Estimated by a model fitted to DFT

[ML-estimated HSE06] MgO (Fm-3m), nearest-neighbour pair of Ni on the Mg sublattice and a single Be atom replacing Mg (remark: shallow levels aren't counted): +1/0 level below the conduction band minimum = 5.08 eV
[ML-estimated HSE06] cubic Sc2O3, complex of a Be atom occupying a Sc site and a H atom at an interstitial site: neutral binding energy = 5.45 eV
[ML-estimated HSE06] alpha-Al2O3, one Cd atom in place of a host Al atom in the first coordination shell of Cu at an interstitial site (remark: shallow levels aren't counted): +1/0 level relative to the VBM = 3.16 eV
[surrogate HSE06] tetragonal rutile SnO2, calcium atom occupying a tin site next to phosphorus on the tin site (remark: shallow levels aren't counted): transition level above valence band (+2/+1) = 0.06 eV